Calculated results with some random noise added

w-AlN, substitutional Ca on the Al sublattice next to Si replacing an Al atom; approximate HSE06; thermodynamic +2/+1 level above the valence band 0.31 eV
diamond (C), Mg atom occupying a C site paired with O in place of one C atom; approximate HSE06; -1/-2 thermodynamic level (from VBM) 4.46 eV
HfZrO4 (space group Pc), single La atom replacing Hf next to Y occupying one Hf site, an ordered alloy; approximate HSE06; ε(0/-2) above the valence band maximum 1.27 eV
diamond cubic Si (space group Fd-3m), N on Si's site next to interstitial C; approximate HSE06; E(0/-1) − E_VBM 0.72 eV
c-BAs, extra, interstitial H atom; approximate HSE06; transition level above valence band (+1/0) 0.85 eV
theta-Al2O3, vacant Al site; approximate HSE06 (remark: v_Al(+2) can rearrange into a lower defect; the host may rearrange around v_Al(+2); the host may rearrange around v_Al(+1)); position of the +2/+1 level above the VBM 0.61 eV
monoclinic HfO2 (space group P21/c), Ca on Hf's site next to interstitial Cu; approximate HSE06; -1/-3 charge-state transition energy above the VBM 5.18 eV
wurtzite GaN, Fe at a Ga site; approximate HSE06; 0/-1 level relative to the VBM 2.85 eV
alpha-quartz SiO2, Ga on Si's site next to S on O's site; approximate HSE06 (remark: Ga_Si–S_O(+3) has rearranged away from the named sites; Ga_Si–S_O(+3) may not be converged); ε(+3/+2) referenced to the valence band edge 0.52 eV
2H-WS2 (space group P63/mmc), C_S-Nb_W complex; approximate HSE06; transition level for -1/-2 relative to the VBM 0.85 eV
β-Si3N4, Ge_Si substitution paired with a H_i interstitial; approximate HSE06; E(+1/-1) − E_VBM 3.13 eV
cubic BN, 1NN complex of Si on the B sublattice with the V_B defect; approximate HSE06; thermodynamic charge transition level (-1/-2) from the valence band 3.15 eV
bulk 2H-WSe2, complex of a H atom at an interstitial site and a H interstitial; approximate HSE06; transition level above valence band (+2/0) 0.19 eV